Estimates from a network trained on simulations.

When Ti₅Pd₂₅Au₆F₄ (I4/mmm) is calculated with ML-r2SCAN meta-GGA, the E_f is -0.7 eV/atom.

When the BaTiO₃/Pb₀.₅Ba₀.₅SnO₃ heterojunction grown on LaInO₃(001) is calculated with an ML model of a dielectric-dependent hybrid + SOC (remark: this method failed a lab check), the valence band step from the second layer to the first layer is 0.4 eV.

We ran ML-r2SCAN+rVV10 on Ag₅Bi₂Te (Cm) and found that its shear modulus is 15 GPa.

We ran ML-r2SCAN meta-GGA on an amorphous SiO₂/HfO₂ stack with an oxide layer whose cations are 50% tantalum and 50% zirconium (remark: a learned potential made the glass; this method failed a lab check; the HfO2 is largely crystalline) and found that its threshold voltage shift is -0.12 V.

We ran ML-HSE06 hybrid DFT on RbAs₂F₇ (P1) and found that its optical dielectric constant is 2.1.

We ran ML-r2SCAN+rVV10 on the (110) surface plane of strontium disulfide (Pa3̄) (from the bulk band edges) and found that its ionisation energy is 4.8 eV.

When Ge₁₅H₈N₂OS (P2₁) is calculated with ML-r2SCAN+rVV10, the mh is 0.8 m0.

When non-crystalline La₀.₈₃Al₀.₁Nb₀.₀₇O₀.₇₂₁N₀.₅₆₆ is calculated with ML-r2SCAN with HSE06's shift (remark: a learned potential made the glass; this method failed a lab check), the predicted optical gap E_opt from Tauc extrapolation is 2.9 eV.